Machine-learning estimates, not calculations

At the ML-predicted HSE06 hybrid DFT level, the Y–As complex (Y_Hf–As_O) in monoclinic HfO₂ (P2₁/c, no. 14) (remark: shallow levels aren't counted) shows a transition level above valence band (+2/+1) of 2.34 eV.